Estimates from a network trained on simulations for possibly hypothetical materials (not simulated directly).

ML-r²SCAN+rVV10 with HSE06 band edges run on InGaSb2(001) [zincblende (100)]/cubic La2O3(110) heterointerface finished: electron barrier from the substrate into the film = -1.76 eV